A fitted model's guesses for materials that may not exist (not calculations):

[ML-DFT-r2SCAN] amorphous (TiO2)0.417(BaO)0.342(ZrO2)0.171(Nb2O5)0.07 (remark: a learned potential made the glass): static dielectric constant = 19
[ML-r2SCAN and r2SCAN+rVV10] rhombohedral Ge2SeS (No. 160): static dielectric constant = 12
[ML-RPBE] (110) Heusler Fe2VGa surface: adsorption energy of O by RPBE = -1.3 eV
[ML-r2SCAN+rVV10 with HSE06 band edges] fluorite-type CeO2(111) with a Rh(111) overlayer: electron barrier = 0.9 eV
[ML-r2SCAN+rVV10 with HSE06 band edges] cubic In2O3(100)/cubic SrO(100) interface: valence offset (film less substrate) = -1.1 eV
[ML-DFT-HSE06] BaBiWO6 (Pna21), O vacancy (remark: further charges may be stable): transition level above valence band (+1/0) = 1.4 eV
[ML-DFT-HSE06] (100) tetragonal BaRa3Ti8Ni4O24 surface (No. 141), from the bulk band edges: ionization potential = 6.2 eV
[ML-r2SCAN+rVV10 with HSE06 band edges] Cmcm LaRh(001) on P21/c Ba2Bi2O5(100) (remark: this method failed a lab check): electron barrier = 0.3 eV
[ML-DFT-r2SCAN] Tb2Mg7Ti2Ga32Pt7 (P1) (remark: 4f levels left out): estimated band gap = 0.0 eV
[ML-DFT-r2SCAN] Fe4Co4B (I4/mmm), (001) surface: surface energy = 2.3 J/m²
[ML-r2SCAN with HSE06 band edges] rhombohedral KScO2 (No. 166), C-on-O substitution (CO) (remark: further charges may be stable): transition level above valence band (0/-1) = 3.3 eV
[ML-DFT-r2SCAN] (114) tetragonal TaCoRhGa surface (No. 119): work function = 4.5 eV
[ML-DFT-r2SCAN] Al31SbN32 (P-43m), (100) surface: ionization potential = 4.2 eV
[ML-r2SCAN+rVV10 with HSE06 band edges] orthorhombic YAlO3(001)/cubic InAs(110) interface: valence offset (film less substrate) = -3.1 eV
[ML-r2SCAN+rVV10 with HSE06 band edges] trigonal Ta2C(01-11)/X1-La2SiO5(010) interface, fit 2 (remark: this method failed a lab check): electron barrier = 2.1 eV
[ML-DFT-r2SCAN] (10-1) monoclinic Ca2AuP2 surface (No. 12): work function = 3.4 eV